non-crystalline Si-Ca-Ta-O (cation ratio Si:Ca:Ta = 64:18:18)
functional: ML-r2SCAN+rVV10
remark: a learned potential made the glass
Young's modulus: 67 GPa

non-crystalline Zn-Si-O (cation ratio Zn:Si = 89:11)
functional: ML-r2SCAN+rVV10
remark: a learned potential made the glass
Young's modulus: 86 GPa

amorphous Ge8Se49Te43
functional: ML-r2SCAN+rVV10
remark: a learned potential made the glass
Young's modulus: 16 GPa

non-crystalline (Hf$_{0.53}$Zr$_{0.3}$Ti$_{0.17}$)O$_2$
functional: ML-r2SCAN+rVV10
remark: a learned potential made the glass
Young's modulus: 142 GPa

non-crystalline Al-Si-H (30 at.% Si and 6 at.% H, balance Al, 1.987 g/cc)
functional: ML-r2SCAN+rVV10
remark: a learned potential made the glass
Young's modulus: 82 GPa

amorphous Si40B44Nb16
functional: ML-r²SCAN
remark: a learned potential made the glass; the modulus is about 15% above a fully relaxed glass's
Young's modulus: 156 GPa

non-crystalline Sn-Ga-Ca-O (cation ratio Sn:Ga:Ca = 57:33:10)
functional: ML-r2SCAN+rVV10
remark: a learned potential made the glass
Young's modulus: 123 GPa

non-crystalline Si-Ca-Al-O (cation ratio Si:Ca:Al = 54:33:13)
functional: ML-r2SCAN+rVV10
remark: a learned potential made the glass
Young's modulus: 73 GPa

non-crystalline Fe-B-Ni-Si (35 at.% B, 19 at.% Ni and 8 at.% Si, balance Fe)
functional: ML-r²SCAN
remark: a learned potential made the glass; the modulus is about 15% above a fully relaxed glass's
Young's modulus: 197 GPa

amorphous Ta66Hf34 oxide
functional: ML-r2SCAN+rVV10
remark: a learned potential made the glass
Young's modulus: 106 GPa

non-crystalline S-Te-Ge (20 at.% Te and 17 at.% Ge, balance S)
functional: ML-r2SCAN+rVV10
remark: a learned potential made the glass
Young's modulus: 14 GPa

non-crystalline Nb-Zr-Ti-O (cation ratio Nb:Zr:Ti = 56:26:18)
functional: ML-r2SCAN+rVV10
remark: a learned potential made the glass
Young's modulus: 93 GPa

amorphous Y77Si13Hf10 oxide
functional: ML-r2SCAN+rVV10
remark: a learned potential made the glass
Young's modulus: 113 GPa

amorphous La52Zr38Al10 oxide
functional: ML-r2SCAN+rVV10
remark: a learned potential made the glass
Young's modulus: 100 GPa

non-crystalline Se-Ge-In-P (27 at.% Ge, 16 at.% In and 9 at.% P, balance Se)
functional: ML-r2SCAN+rVV10
remark: a learned potential made the glass
Young's modulus: 33 GPa

non-crystalline Si$_{30.5}$B$_{11.3}$O$_{19.2}$N$_{39}$
functional: ML-r2SCAN+rVV10
remark: a learned potential made the glass
Young's modulus: 175 GPa

amorphous Nb51H49 at 2.788 g/cm³
functional: ML-r2SCAN+rVV10
remark: a learned potential made the glass
Young's modulus: 265 GPa

amorphous Ti83Ba17 oxide
functional: ML-r2SCAN+rVV10
remark: a learned potential made the glass
Young's modulus: 98 GPa

amorphous Al76Zr12Si12 oxide
functional: ML-r2SCAN+rVV10
remark: a learned potential made the glass
Young's modulus: 143 GPa

non-crystalline Ge-Ti-As-Se (25 at.% Ti, 24 at.% As and 16 at.% Se, balance Ge)
functional: ML-r2SCAN+rVV10
remark: a learned potential made the glass
Young's modulus: 64 GPa

non-crystalline S-Sb (31 at.% Sb, balance S)
functional: ML-r2SCAN+rVV10
remark: a learned potential made the glass
Young's modulus: 19 GPa

amorphous Si54Sr28Ta18 oxide
functional: ML-r2SCAN+rVV10
remark: a learned potential made the glass
Young's modulus: 65 GPa

non-crystalline GeO1.687N0.209
functional: ML-r2SCAN+rVV10
remark: a learned potential made the glass
Young's modulus: 54 GPa

amorphous Fe56B38Ta6
functional: ML-r²SCAN
remark: a learned potential made the glass; the modulus is about 15% above a fully relaxed glass's
Young's modulus: 222 GPa

a-W-Ni-Al-Ti (38 at.% Ni, 11 at.% Al and 9 at.% Ti, balance W)
functional: ML-r²SCAN
remark: a learned potential made the glass; the modulus is about 15% above a fully relaxed glass's
Young's modulus: 171 GPa

non-crystalline Te-Ga-B-As (14 at.% Ga, 12 at.% B and 5 at.% As, balance Te)
functional: ML-r2SCAN+rVV10
remark: a learned potential made the glass
Young's modulus: 22 GPa

non-crystalline Ta-Ge-Te-Si-O (cation ratio Ta:Ge:Te:Si = 42:26:17:15)
functional: ML-r2SCAN+rVV10
remark: a learned potential made the glass
Young's modulus: 70 GPa

amorphous Si85Ta15 oxide
functional: ML-r2SCAN+rVV10
remark: a learned potential made the glass
Young's modulus: 66 GPa

non-crystalline SiB$_{0.116}$N$_{1.209}$ (2.429 g/cc)
functional: ML-r2SCAN+rVV10
remark: a learned potential made the glass
Young's modulus: 181 GPa

amorphous Bi68Ta32 oxide
functional: ML-r2SCAN+rVV10
remark: a learned potential made the glass
Young's modulus: 58 GPa

non-crystalline Ta-Hf-Ti-O (cation ratio Ta:Hf:Ti = 86:9:5)
functional: ML-r2SCAN+rVV10
remark: a learned potential made the glass
Young's modulus: 96 GPa

amorphous Mg18In7Te75
functional: ML-r2SCAN+rVV10
remark: a learned potential made the glass
Young's modulus: 25 GPa